Machine-learning estimates, not calculations

compound & theory & remark & work of separation [J/m²] \\
\hline
Pa-3 FeS$_2$ (100)/I-4 Cu$_2$ZnSnS$_4$ (100) interface & surrogate r2SCAN+rVV10 & - & 0.9 \\
Pm-3m TbZn (110)/P3$_1$21 Te (10-10) interface & surrogate r2SCAN+rVV10 & this method failed a lab check: work of separation & 2.2 \\